| Compound | Symmetry | Case | Theory | Remark | Result |
|---|---|---|---|---|---|
| lithium magnesium telluride Li6MgTe4 | P63mc | substitutional F impurity at the Te site | an ML model of the study of a defect (r2SCAN+rVV10, against HSE06's band edges) | further charges may be stable | mid-gap defect formation energy in the most favourable chemical-potential limit 1.38 eV |
| lithium barium phosphide Li3BaP2 | C2/m | Ba-on-Li antisite defect, growth conditions giving the lowest defect formation energy | ML-r2SCAN with HSE06 band edges | further charges may be stable | defect formation energy at mid-gap 1.44 eV |
| MgB2C2 | Cmce | substitutional Al impurity at the Mg site, growth conditions giving the lowest defect formation energy | ML-r2SCAN with HSE06 band edges | further charges may be stable | defect formation energy at mid-gap 0.40 eV |
| PbI2 (plumbous iodide) | R-3m | interstitial H atom | an ML model of the study of a defect (r2SCAN+rVV10, against HSE06's band edges) | further charges may be stable | mid-gap defect formation energy in the most favourable chemical-potential limit 2.02 eV |
| BeCN2 | I-4m2 | interstitial H atom, growth conditions giving the lowest defect formation energy | ML-r2SCAN with HSE06 band edges | further charges may be stable | defect formation energy at mid-gap 1.95 eV |
| strontium molybdenum oxide Sr3MoO6 | R-3 | substitutional Ni impurity at the Mo site | an ML model of the study of a defect (r2SCAN, against HSE06's band edges, with one trapped carrier's self-interaction removed) | further charges may be stable | mid-gap defect formation energy in the most favourable chemical-potential limit 2.53 eV |
| Mn2Zn4Co4Se8SO | C2/m | Zn-on-S antisite defect, growth conditions giving the lowest defect formation energy | ML-r2SCAN with HSE06 band edges | further charges may be stable | defect formation energy at mid-gap 2.58 eV |
| Ag2CaSiTe4 | I-42m | Ca vacancy, in the growth that favours it most | ML-r2SCAN+rVV10 with HSE06 band edges | further charges may be stable | defect formation energy at mid-gap 0.06 eV |
| B9C3F15 | R-3 | interstitial F, in the growth that favours it most | ML-r2SCAN with HSE06 band edges | further charges may be stable | defect formation energy at mid-gap 1.54 eV |
| Sc3IrO6 | R-3 | interstitial B | an ML model of the study of a defect (r2SCAN, against HSE06's band edges) | further charges may be stable | mid-gap defect formation energy in the most favourable chemical-potential limit 5.88 eV |
| SrLaMgTaO6 | Pc | V on Mg's site, in the growth that favours it most | ML-r2SCAN with HSE06 band edges | further charges may be stable | defect formation energy at mid-gap -0.99 eV |
| SnGeSb4Se12 | Pm-3 | vacant Ge site, growth conditions giving the lowest defect formation energy | ML-r2SCAN+rVV10 with HSE06 band edges | further charges may be stable | defect formation energy at mid-gap 0.75 eV |